Estimates for ideal, clean interfaces

Calculations on body-centered tetragonal In(101) on orthorhombic FeAl3Si2(110) with surrogate r2SCAN+rVV10 yield an ideal work of separation (W_sep) of 1.47 J m⁻².